Approximate values from a learned model for possibly hypothetical materials (not first-principles results)

At the ML-r2SCAN with HSE06's shift level, amorphous Al62Te38 oxide (remark: a learned potential made the glass; this method failed a lab check) shows a predicted Tauc optical gap of 4.01 eV.
According to ML-r2SCAN with HSE06's shift, amorphous Si66P22Mo12 oxide (remark: a learned potential made the glass; this method failed a lab check) has a predicted Tauc optical gap of 4.51 eV.